# Neural-network predictions for real and hypothetical materials (not calculations)

With ML-r²SCAN+rVV10, we obtain for orthorhombic Sr-Mg-Bi compound Sr2Mg2Bi3 [#71] a K0 of 35 GPa.